Surrogate-model predictions

ML-predicted HSE06 run on monoclinic HfO2, nearest-neighbor pair of an extra, interstitial Li atom and a F_O substitution finished: binding energy (positive if they attract) (between neutral defects) = 0.73 eV
ML-estimated HSE06 run on 4H-SiC, complex of a beryllium atom occupying a silicon site and a nitrogen interstitial (remark: shallow levels aren't counted) finished: ε(-1/-2) − E_V = 2.58 eV
ML-predicted HSE06 run on α-quartz SiO2 (space group P3221), complex of Cu substituting for Si and a N atom at an interstitial site finished: binding energy at E_F = the conduction band's bottom = -1.58 eV
estimated HSE06 run on diamond cubic Si (space group Fd-3m), nearest-neighbor pair of substitutional palladium on the silicon sublattice and a P_Si substitution (remark: shallow levels aren't counted) finished: (+1/0) level measured from the valence band maximum = 0.55 eV